Within ML-r2SCAN meta-GGA, trigonal HfNiPdAl (space group P3, No. 143) is found to have an interband imaginary permittivity ε″ at 0.75 eV of 38.

Within ML-r2SCAN meta-GGA, tetragonal Nb2CuIn (space group P4/mmm, No. 123) is found to have an interband imaginary permittivity ε″ at 0.75 eV of 39.

Within ML-r2SCAN meta-GGA, Sc4CO (space group Imma) is found to have an interband imaginary permittivity ε″ at 0.75 eV of 22.

Within ML-r2SCAN meta-GGA, Ba3Ag2Ge7Te5Au (space group P-42m) is found to have an interband imaginary permittivity ε″ at 0.75 eV of 16.

monoclinic Ca3Mg2Al2 (space group C2/m, No. 12) was studied in ML-r2SCAN meta-GGA, where its interband imaginary permittivity ε″ at 0.75 eV equals 47.

Within ML-r2SCAN meta-GGA, monoclinic Au3Rh2Al4 (space group C2/m, No. 12) is found to have an interband imaginary permittivity ε″ at 0.75 eV of 41.

Within ML-r2SCAN meta-GGA, tetragonal HfNiTe (space group I4mm, No. 107) is found to have an interband imaginary permittivity ε″ at 0.75 eV of 13.

orthorhombic Sc12In3Sn10 (space group Fmm2, No. 42) was studied in ML-r2SCAN meta-GGA, where its interband imaginary permittivity ε″ at 0.75 eV equals 42.

Within ML-r2SCAN meta-GGA, tetragonal Ti2WSn (space group P4/mmm, No. 123) is found to have an interband imaginary permittivity ε″ at 0.75 eV of 29.

AlB2-type ScZn2 was studied in ML-r2SCAN meta-GGA, where its interband imaginary permittivity ε″ at 0.75 eV equals 21.

Within ML-r2SCAN meta-GGA, hexagonal Al2Zn2AgRh3Au3 (space group P63/mmc, No. 194) is found to have an interband imaginary permittivity ε″ at 0.75 eV of 46.

monoclinic Na4MgPaMn6Se16 (space group P2/m, No. 10) was studied in ML-r2SCAN meta-GGA, where its interband imaginary permittivity ε″ at 0.75 eV equals 9.

tetragonal Ni3Ir4Ga (space group I4/mmm, No. 139) was studied in ML-r2SCAN meta-GGA, where its interband imaginary permittivity ε″ at 0.75 eV equals 100.

orthorhombic HgGaSe (space group Cmme, No. 67) was studied in ML-r2SCAN+rVV10, where its interband imaginary permittivity ε″ at 0.75 eV equals 2.9.

Ba2RhZn (space group P63/mmc) was studied in ML-r2SCAN+rVV10, where its interband imaginary permittivity ε″ at 0.75 eV equals 25.

HfZr2VCoPd (space group Imma) was studied in ML-r2SCAN meta-GGA, where its interband imaginary permittivity ε″ at 0.75 eV equals 55.

Within ML-r2SCAN meta-GGA, monoclinic Zr2TiNi4As4 (space group Pm, No. 6) is found to have an interband imaginary permittivity ε″ at 0.75 eV of 34.

Within ML-r2SCAN meta-GGA, tetragonal Sr2Zn3InMo4 (space group P-4m2, No. 115) is found to have an interband imaginary permittivity ε″ at 0.75 eV of 39.

Within ML-r2SCAN meta-GGA, cubic Cr6CuGa (space group Fm-3m, No. 225) is found to have an interband imaginary permittivity ε″ at 0.75 eV of 35.

Pt5CdAs (space group P4/mmm) was studied in ML-r2SCAN meta-GGA, where its interband imaginary permittivity ε″ at 0.75 eV equals 35.

Within ML-r2SCAN meta-GGA, BaPtAu2 (space group R-3m) is found to have an interband imaginary permittivity ε″ at 0.75 eV of 17.

Within ML-r2SCAN meta-GGA, tetragonal ZrRhIrIn (space group I-4m2, No. 119) is found to have an interband imaginary permittivity ε″ at 0.75 eV of 12.

Within ML-r2SCAN meta-GGA, YSr6Ca (space group C2/m) is found to have an interband imaginary permittivity ε″ at 0.75 eV of 39.

tetragonal Zr3AuIn2 (space group P4/mmm, No. 123) was studied in ML-r2SCAN meta-GGA, where its interband imaginary permittivity ε″ at 0.75 eV equals 39.